Surrogate-model predictions

With surrogate HSE06, we obtain for Pt at a Si site next to Zr in place of one Si atom in silicon a pair binding energy (Pt_Si(+2) + Zr_Si(0) → Pt_Si–Zr_Si(+2)) of 0.53 eV.
Calculations on the first-neighbour pair formed by Te occupying one N site and substitutional Sc on the Ga site in wurtzite GaN (space group P63mc) with ML-predicted HSE06 yield a binding energy, neutral complex from neutral partners of 0.1 eV.
Calculations on the Sn_Ge-Ni_i pair in quartz-type GeO2 with estimated HSE06 yield a binding energy (positive if they attract) (Fermi level at the conduction band's bottom) of 0.43 eV.
With estimated HSE06, we obtain for S occupying one Si site next to a single Ge atom replacing Si in 3C-SiC (space group F-43m) a binding energy in the neutral charge state of -0.04 eV.
Calculations on the C-on-In substitution as a nearest neighbour of one Lu atom in place of a host In atom in zinc-blende InP with ML-HSE06 yield a binding energy (attraction positive) for C_In(-1) + Lu_In(0) → C_In–Lu_In(-1) of 0.33 eV.
With ML-estimated HSE06, we obtain for the nearest-neighbour configuration of the W-on-Hf substitution and W occupying one Hf site in monoclinic HfO2 (space group P21/c) a binding energy for all-neutral constituents of 0.17 eV.